MgAu2F8 [P4/mcc]
functional: ML-HSE
electronic permittivity: 2.44

Dy2Sn2O7 [#12]
functional: ML-r2SCANh
electronic permittivity: 3.32

RuS3O9 [#9]
functional: ML-HSE06, on the structure from r2SCAN
electronic permittivity: 2.98

Mn4TiO4(TeO3)Cl2 [#11]
functional: ML-HSE
electronic permittivity: 4.06

HgGeF6 [#84]
functional: ML-r²SCAN
electronic permittivity by r2SCAN: 2.54

ZnInAlTe2Se2 [#5]
functional: ML-HSE
electronic permittivity: 6.96

BaY2TiO6 [#143]
functional: ML-HSE
electronic permittivity: 3.93

K3LaP8 [#147]
functional: ML-HSE
electronic permittivity: 5.63

Sr5MnS6 [C2/m]
functional: ML-r²SCAN
electronic permittivity by r2SCAN: 4.74

HgTeO4 [#15]
functional: ML-r2SCANh
electronic permittivity: 4.00

InGaLa2O6 [Cm]
functional: ML-r²SCAN
electronic permittivity by r2SCAN: 4.44

GeTiON2 [#4]
functional: ML-r²SCAN
electronic permittivity: 6.58

GePN3 [I212121]
functional: ML-HSE
electronic permittivity: 4.22

K2IrSi3O9 [#176]
functional: ML-r²SCAN
electronic permittivity: 3.47

CuGePS [Pca21]
functional: ML-r2SCANh
electronic permittivity: 10.1

Sr2As3O9I [#147]
functional: ML-r2SCAN0
electronic permittivity: 3.02

La7NdO12 [Ia-3d]
functional: ML-r²SCAN
electronic permittivity by r2SCAN: 3.97

Sb4(AsO4)(PO4)3 [#8]
functional: ML-HSE06, on the structure from r2SCAN
electronic permittivity in HSE06: 3.34

BiNOF6 [#3]
functional: ML-r²SCAN
electronic permittivity by r2SCAN: 2.46

Rb2CeCl4F2 [P-1]
functional: ML-r2SCAN and r2SCAN+rVV10
electronic permittivity: 2.71

ZrSnGe3Se4S2 [#13]
functional: ML-HSEsol
electronic permittivity: 12.0

Sr2InAsSe5 [#36]
functional: ML-r²SCAN
electronic permittivity: 8.4

Be2Si3Se4S4 [#115]
functional: ML-HSE
electronic permittivity: 5.28

RhSF [P3m1]
functional: ML-r2SCAN and r2SCAN+rVV10
electronic permittivity: 8.7